According to ML-r2SCAN+rVV10, Mo(110) (Pm-3n) with a ScB2(0001) (P6/mmm) overlayer, fit 2 (remark: this method failed a lab check) has a work of separation of 6.22 J/m².
According to ML-r2SCAN+rVV10, Au(100) (Fm-3m) with a PdCoO2(01-15) (R-3m) overlayer, fit 2 (remark: this method failed a lab check) has a work of separation of 2.14 J/m².
At the ML-r2SCAN+rVV10 level, R-3m Bi4Te3(10-14) on P63/mmc WSe2(0001) (remark: this method failed a lab check) shows a work of separation of 0.26 J/m².
According to ML-r2SCAN+rVV10, C2/c Pd5B2(100) on Pnnm NiSb2(101) (remark: this method failed a lab check) has a work of separation of 2.24 J/m².
At the ML-r2SCAN+rVV10 level, AlGaN2(010) (Pmc21) [wurtzite (10-10)] with a ZnPdF6(01-12) (R-3) overlayer (remark: this method failed a lab check) shows a work of separation of 1.53 J/m².
According to ML-r2SCAN+rVV10, Fm-3m Cu(110) on P-3m1 La2O3(01-11), fit 3 (remark: this method failed a lab check) has a work of separation of 1.18 J/m².
According to ML-r2SCAN+rVV10, WSi2(110) (I4/mmm) with a BaO(100) (Fm-3m) overlayer (remark: this method failed a lab check) has a work of separation of 1.11 J/m².
According to ML-r2SCAN+rVV10, AlF3(01-12) (R-3c) with a Sr(10-11) (P63/mmc) overlayer, fit 2 (remark: this method failed a lab check) has a work of separation of 1.11 J/m².
At the ML-r2SCAN+rVV10 level, Cmce P(010) on Fm-3m TiN(100) (remark: this method failed a lab check) shows a work of separation of 0.82 J/m².
At the ML-r2SCAN+rVV10 level, SrZrO3(110) (Pm-3m) with a PdS2(001) (Pbca) overlayer (remark: this method failed a lab check) shows a work of separation of 0.48 J/m².
At the ML-r2SCAN+rVV10 level, Fm-3m Ni(111) on Fdd2 Sr3P4(010) (remark: this method failed a lab check) shows a work of separation of 1.93 J/m².
At the ML-r2SCAN+rVV10 level, GdNbO4(010) (C2/c) with a Cu3Sn(001) (Pmmn) overlayer (remark: this method failed a lab check) shows a work of separation of 0.49 J/m².
According to ML-r2SCAN+rVV10, BeO2H2(101) (P212121) with a Ti3AlC2(0001) (P63/mmc) overlayer (remark: this method failed a lab check) has a work of separation of 1.84 J/m².
According to ML-r2SCAN+rVV10, Zr5Ge3(0001) (P63/mcm) with a CdCl2(0001) (R-3m) overlayer (remark: this method failed a lab check) has a work of separation of 1.72 J/m².
According to ML-r2SCAN+rVV10, Pm-3m Na3OCl(100) on Fd-3m Si(100), fit 3 (remark: this method failed a lab check) has a work of separation of 1.91 J/m².
According to ML-r2SCAN+rVV10, I4/m Ta4N5(001) on Fm-3m Au(111) (remark: this method failed a lab check) has a work of separation of 1.95 J/m².
At the ML-r2SCAN+rVV10 level, MgTe2O5(001) (Pbcn) with a La2Si2O7(011) (P21/c) overlayer (remark: this method failed a lab check) shows a work of separation of 0.97 J/m².
At the ML-r2SCAN+rVV10 level, HoTe(100) (Fm-3m) with a V5Si3(100) (I4/mcm) overlayer (remark: this method failed a lab check) shows a work of separation of 2.16 J/m².
At the ML-r2SCAN+rVV10 level, TiS2(0001) (P-3m1) with a ScGe(010) (Cmcm) overlayer (remark: this method failed a lab check) shows a work of separation of 1.65 J/m².
According to ML-r2SCAN+rVV10, MnPt(110) (P4/mmm) with a Sn(101) (I41/amd) overlayer (remark: this method failed a lab check) has a work of separation of 2.51 J/m².
At the ML-r2SCAN+rVV10 level, AlGaN2(010) (Pmc21) [wurtzite (10-10)] with an Ag3Sn(001) (Pmmn) overlayer, fit 4 (remark: this method failed a lab check) shows a work of separation of 1.44 J/m².
At the ML-r2SCAN+rVV10 level, TiO(201) (C2/m) with a Zr3GeO8(001) (I-42m) overlayer (remark: this method failed a lab check) shows a work of separation of 2.78 J/m².
According to ML-r2SCAN+rVV10, RbF(100) (Fm-3m) with a CdTe(110) (F-43m) overlayer (remark: this method failed a lab check) has a work of separation of 0.19 J/m².
According to ML-r2SCAN+rVV10, Pr(0001) (P63/mmc) with a CaSe(100) (Fm-3m) overlayer (remark: this method failed a lab check) has a work of separation of 1.07 J/m².
According to ML-r2SCAN+rVV10, Pd3S(001) (Cmcm) with a RbIO3(11-20) (R3m) overlayer (remark: this method failed a lab check) has a work of separation of 0.87 J/m².
At the ML-r2SCAN+rVV10 level, Ba2SnO4(001) (I4/mmm) with a Ni2In3(01-11) (P-3m1) overlayer (remark: this method failed a lab check) shows a work of separation of 0.74 J/m².
According to ML-r2SCAN+rVV10, CuAl2(101) (I4/mcm) with a ZrO2(101) (P42/nmc) overlayer (remark: this method failed a lab check) has a work of separation of 1.48 J/m².
At the ML-r2SCAN+rVV10 level, I4/mmm ZrH2(101) on F-43m ZnSe(100), fit 2 (remark: this method failed a lab check) shows a work of separation of 1.16 J/m².
According to ML-r2SCAN+rVV10, Sc2Se3(001) (Fddd) with a ThTe(110) (Pm-3m) overlayer (remark: this method failed a lab check) has a work of separation of 1.24 J/m².
At the ML-r2SCAN+rVV10 level, Nd2S3(100) (Pnma) with a MgAl2O4(100) (Fd-3m) overlayer (remark: this method failed a lab check) shows a work of separation of 1.97 J/m².
According to ML-r2SCAN+rVV10, PdS(100) (P42/m) with a Ni3C(10-14) (R-3c) overlayer (remark: this method failed a lab check) has a work of separation of 2.88 J/m².
At the ML-r2SCAN+rVV10 level, CaP(10-10) (P-62m) with an InBi(001) (P4/nmm) overlayer (remark: this method failed a lab check) shows a work of separation of 0.81 J/m².